ML-r2SCAN+rVV10 gives K₃GaS₃ in C2/m a largest phonon DOS gap of 41 cm-1.
ML-r2SCAN predicts that Cu₂GaBS₄ in I4̄ has a largest phonon DOS gap of 143 cm-1.
ML-r2SCAN+U gives VAsO₄ in Cmcm a largest phonon DOS gap of 90 cm-1.
ML-r2SCAN gives AgNaO in P4/nmm a largest phonon DOS gap of 55 cm-1.
ML-r2SCAN predicts that BaCaSn in Pnma has a largest phonon DOS gap of 10 cm-1.
ML-r2SCAN+rVV10 predicts that Rb₂AgAsS₄ in P1̄ has a largest phonon DOS gap of 86 cm-1.
ML-r2SCAN+rVV10 predicts that Sc6Ge4Sb2Te5S12 in Pmn21 has a largest phonon DOS gap of 6 cm-1.
ML-r2SCAN predicts that BaMg₂O₃ in C2/m has a largest phonon DOS gap of 0 cm-1.
ML-r2SCAN+rVV10 predicts that LaSc₃Zn₄As₄O₄ in R3̄m has a largest phonon DOS gap of 22 cm-1.
ML-r2SCAN gives CaY₅Rh₆ in Immm a largest phonon DOS gap of 4 cm-1.
ML-r2SCAN predicts that aluminum niobate in C2/m has a largest phonon DOS gap of 8 cm-1.
ML-r2SCAN+rVV10 gives BeH₂₆C₂₉N₁₈ in Cmmm a largest phonon DOS gap of 1234 cm-1.
ML-r2SCAN predicts that MgRuTeO6 in C2/c has a largest phonon DOS gap of 29 cm-1.
ML-r2SCAN gives KVF6 in R-3 a largest phonon DOS gap of 173 cm-1.
ML-r2SCAN+rVV10 predicts that Ba₄Sn₄BAs₇ in I4̄m2 has a largest phonon DOS gap of 294 cm-1.
ML-r2SCAN gives TlSc3O6 in Ia-3 a largest phonon DOS gap of 4 cm-1.